## SrGeTeO6 in P312, Cl(O) center
ML-r²SCAN with HSE06 band edges results
remark: further charges may be stable
E(-1/0) - E_VBM: 4.06 eV